Estimates for ideal, clean interfaces

Crystal; Method; Remark; W_sep [J/m²]
P-3m1 Ag2F(01-11) on P-3m1 ZrS2(0001); ML-predicted r²SCAN+rVV10; this method failed a lab check: work of separation; 0.78
Cmcm CrB(021) on P4/mmm MnIr(112); ML-predicted r²SCAN+rVV10; -; 5.23
Pm-3m Ti3AlN(100) on Fm-3m Cs2SnCl6(110); ML-predicted r²SCAN+rVV10; this method failed a lab check: work of separation; 1.41
film of R32 Ni3Se2(10-11) on F-43m YPtSb(100); ML-predicted r²SCAN+rVV10; this method failed a lab check: work of separation; 1.27
I41/amd YSi2(001) on F-43m VFeSb(110); ML-predicted r²SCAN+rVV10; this method failed a lab check: work of separation; 2.87
film of Fm-3m LaMg3(111) on P6_422 TaSi2(10-11); ML-predicted r²SCAN+rVV10; -; 2.66
film of I4/mmm Pt2Si(100) on P6_3/mmc InGaO3(11-20); ML-predicted r²SCAN+rVV10; this method failed a lab check: work of separation; 1.82
P6/mmm YB2(10-11) on Fddd TiSi2(001); ML-predicted r²SCAN+rVV10; -; 2.62
film of Pnnm PtGe2(010) on P2_1/m HfSe3(001); ML-predicted r²SCAN+rVV10; this method failed a lab check: work of separation; 0.67
film of Pm-3m SrMg(111) on Fm-3m PtIn2(111); ML-predicted r²SCAN+rVV10; -; 1.84
Pm-3m CuAu3(110) on F-43m TiPtGe(100); ML-predicted r²SCAN+rVV10; this method failed a lab check: work of separation; 2.97
Fd-3m Bi2Ir2O7(100) on Fm-3m Ir(111); ML-predicted r²SCAN+rVV10; -; 1.82
I4/mmm In(001) on R3m Ga3PO7(11-20); ML-predicted r²SCAN+rVV10; this method failed a lab check: work of separation; 1.53
film of Cmcm VB(111) on P6_3/mmc TaS2(0001); ML-predicted r²SCAN+rVV10; -; 1.56
film of P6_3/mmc WS2(0001) on Pnnm CaCl2(100); ML-predicted r²SCAN+rVV10; -; 0.16
film of I-4 Zr3Te(110) on Fm-3m Au(110); ML-predicted r²SCAN+rVV10; -; 4.36
film of P6/mmm YCu5(10-10) on P6_3/mmc BaAgSb(10-10); ML-predicted r²SCAN+rVV10; this method failed a lab check: work of separation; 1.17
film of P6/mmm HfB2(0001) on Fm-3m Na2Se(110); ML-predicted r²SCAN+rVV10; this method failed a lab check: work of separation; 1.5
Pbcn FeAl3Si2(100) on Fddd SrN6(001); ML-predicted r²SCAN+rVV10; this method failed a lab check: work of separation; 0.63
film of Pm-3m LaZn(100) on P-3m1 Sc2C(0001); ML-predicted r²SCAN+rVV10; -; 2.36
film of R-3m MgCN2(01-12) on R-3 Y6WO12(01-12); ML-predicted r²SCAN+rVV10; -; 1.05
film of Pm-3m CoGa(110) on Pm-3m YAg(110); ML-predicted r²SCAN+rVV10; -; 2.84
polar orthorhombic hafnia-type ZrO2(210)–Pb(111) interface; ML-predicted r²SCAN+rVV10; this method failed a lab check: a work of adhesion's change between two substrates; 0.6
film of P6_3/mmc Ti2AlC(0001) on Pnma SrH2(011); ML-predicted r²SCAN+rVV10; this method failed a lab check: work of separation; 1.97